{"formula": "La4CN (100)", "sg": "P2/m", "xc": "ML-r2SCAN", "surface energy σ [J/m^2]": 0.53}
{"formula": "TiMo4C5 (10-10)", "sg": "P63/mmc", "xc": "ML-r2SCAN", "work function Φ [eV]": 4.55}
{"formula": "CdTePd6S9 (100)", "sg": "P4/ncc", "xc": "ML-r2SCAN", "surface energy σ [J/m^2]": 0.63}
{"formula": "BeCu4Ni3S8", "sg": "P-1", "xc": "ML-r2SCAN", "estimated band gap [eV]": 0.00}